Machine-learning estimates, not calculations

Crystal & Space group & Case & Functional & Result \\
\hline
wurtzite ZnO & - & Cu$_{\mathrm{Zn}}$–C$_{\mathrm{O}}$ center & ML-HSE06 & binding energy of the complex for neutral pair from neutral constituents (energy cost of separating the pair) 0.6 eV \\
alpha-SnO & P4/nmm & Ti$_{\mathrm{Sn}}$–K$_{\mathrm{Sn}}$ center & estimated HSE06 & binding energy of the complex for (K$_{\mathrm{Sn}}$–Ti$_{\mathrm{Sn}}$)$^{-1}$ formed from K$_{\mathrm{Sn}}^{-1}$ + Ti$_{\mathrm{Sn}}^{0}$ (energy cost of separating the pair) 0.05 eV \\